Learned estimates of DFT results (not simulated directly).

Task: estimate the ML-r²SCAN result for Ac2Nb3O8S2 (space group Pnnm).
Answer: electron effective mass 3.1 m_e

Q: What does ML-r²SCAN, without spin-orbit coupling, over all directions give for Pm32PN31 (space group Cm)?
A: The electron effective mass is 0.33 m_e.

Task: estimate the ML-r²SCAN+rVV10 result for Bi3B4Br5 (space group P1).
Answer: electron effective mass 0.65 m_e

Q: What does ML-r²SCAN give for Li3MgCuN2 (space group Imma)?
A: The electron effective mass is 0.40 m_e.

Task: estimate the ML-r²SCAN result for Li2SnSiO2N2 (space group Pmn21).
Answer: electron effective mass 0.41 m_e

Task: estimate the ML-r²SCAN+rVV10 result for MgSc2Te4 (space group P-3m1).
Answer: electron effective mass 0.70 m_e

Task: estimate the ML-r²SCAN+rVV10 result for AuYF4 (space group C2/m).
Answer: electron effective mass 0.85 m_e

Q: What does ML-r²SCAN+rVV10 give for Cs6K3LaSc2Br18 (space group Fm-3m)?
A: The electron effective mass is 12.1 m_e.

Q: What does ML-r²SCAN+U give for ZnMn3O7 (space group R-3)?
A: The electron effective mass is 1.85 m_e.

Q: What does ML-r²SCAN+rVV10 give for Ge26H18F8N4O8 (space group P-1)?
A: The electron effective mass is 1.93 m_e.

Task: estimate the ML-r²SCAN+rVV10 result for C4H32Ca3O26P2 (space group P-1).
Answer: electron effective mass 1.90 m_e

Q: What does ML-r²SCAN+rVV10 give for CdSe (space group I4/m)?
A: The electron effective mass is 0.153 m_e.

Task: estimate the ML-r²SCAN+U+rVV10 result for BiMo2O8·4H2O (space group P-1).
Answer: electron effective mass 6.8 m_e

Task: estimate the ML-r²SCAN+rVV10 result for C6H6BIO2 (space group P-1).
Answer: electron effective mass 3.7 m_e

Q: What does ML-r²SCAN give for SrSn2P2 (space group P4_2mc)?
A: The electron effective mass is 0.42 m_e.

Task: estimate the ML-r²SCAN+U result for CaLa3Co2O8 (space group Cm).
Answer: electron effective mass 1.68 m_e

Task: estimate the ML-r²SCAN result for Ca2(O2)F6 (space group P-1).
Answer: electron effective mass 11.8 m_e

Task: estimate the ML-r²SCAN+rVV10 result for ScSiSe3 (space group R-3).
Answer: electron effective mass 0.92 m_e

Q: What does ML-HSE06 with spin-orbit coupling where it matters, over all directions give for Bi2Ge2O7 (space group C2/m)?
A: The electron effective mass is 0.51 m_e.

Task: estimate the ML-r²SCAN+U result for CaNi(TiO3)2 (space group R-3).
Answer: electron effective mass 7.6 m_e

Task: estimate the ML-r²SCAN+rVV10 result for P11H9ClN4IS2 (space group P-1).
Answer: electron effective mass 3.3 m_e

Task: estimate the ML-r²SCAN+U+rVV10 result for MgCd4Ni3I16 (space group P-1).
Answer: electron effective mass 8.4 m_e

Task: estimate the ML-r²SCAN result for SrPtO3 (space group P6_3mc).
Answer: electron effective mass 2.21 m_e

Q: What does ML-r²SCAN give for Cu4BiScO6 (space group C2)?
A: The electron effective mass is 1.02 m_e.

Task: estimate the ML-r²SCAN+rVV10 result for CsNa4H5 (space group P4_32_12).
Answer: electron effective mass 0.68 m_e

Task: estimate the ML-r²SCAN+rVV10 result for Cs5TaNi3Te6S2 (space group Fmmm).
Answer: electron effective mass 1.55 m_e

Task: estimate the ML-r²SCAN result for Mg4As2O9 (space group P-3c1).
Answer: electron effective mass 0.42 m_e

Task: estimate the ML-r²SCAN+rVV10 result for Ra2PO2N2H (space group Cmc2_1).
Answer: electron effective mass 0.47 m_e

Task: estimate the ML-r²SCAN+U result for Sr3As2ZrO9 (space group C2).
Answer: electron effective mass 1.12 m_e

Q: What does ML-r²SCAN+rVV10 give for CsS6F2 (space group C2/m)?
A: The electron effective mass is 1.81 m_e.

Q: What does ML-HSE06 with spin-orbit coupling where it matters, over all directions give for Yb2Cu(SO4)2(TeO3)2 (space group P-1)?
A: The electron effective mass is 34 m_e.

Q: What does ML-r²SCAN+U+rVV10 give for Mn2Tl5VCrBr14 (space group P1)?
A: The electron effective mass is 5.4 m_e.